crystal, space group, system, theory, remark, result
a-Bi0.8Y0.2O1.5, -, -, ML-r2SCAN, a learned potential made the glass, static dielectric constant ε_0 23.0
strontium metaphosphate, "C2/c, monoclinic", "(110) surface, from the bulk band edges", ML-HSE06, -, ionization potential (IP) 8.02 eV
As2Na3S9Zr2, "P-3m1, trigonal", -, ML-r2SCAN+rVV10, -, ħω_p 1.43 eV
LaDyAl2O6, R32, (11-20) surface, ML-r2SCAN, -, surface energy σ 1.60 J/m²